Calculated results with some random noise added

crystal & symmetry & system & method & remark & result \\
\hline
alpha-quartz SiO2 & P3221 & Sn on Si's site next to interstitial Li & approximate HSE06 & - & transition level above valence band (+1/0) 4.8 eV \\
monoclinic ZrO2 & P21/c & F on O's site next to Si on Zr's site & approximate HSE06 & - & transition level above valence band (+1/-1) 4.93 eV \\
wurtzite GaN & P6$_3$mc & Mg$_{Ga}$–V$_{Ga}$ complex & approximate HSE06 & the host may rearrange around Mg_Ga–v_Ga(0); Mg_Ga–v_Ga can rearrange into a lower defect & transition level above valence band (0/-1) 0.95 eV \\
bixbyite In2O3 & Ia-3 & Zn on In's site next to interstitial F & approximate HSE06 & Zn_In–F_i can rearrange into a lower defect & transition level above valence band (-1/-2) 1.4 eV \\
diamond cubic Si & Fd-3m & Zn$_{Si}$–Li$_{i}$ complex & approximate HSE06 & - & transition level above valence band (0/-1) -0.17 eV \\
C-type O$_3$Y$_2$ & - & Zr$_{Y}$–Zr$_{Y}$ complex & approximate HSE06 & - & transition level above valence band (+2/0) 4.93 eV \\
hafnon (HfO$_4$Si) & - & La$_{Hf}$–N$_{O}$ complex & approximate HSE06 & - & transition level above valence band (-1/-2) 3.57 eV \\
monoclinic HfO$_2$ & P2$_1$/c & Al$_{Hf}$–Cu$_{i}$ complex & approximate HSE06 & - & transition level above valence band (+2/+1) 0.97 eV \\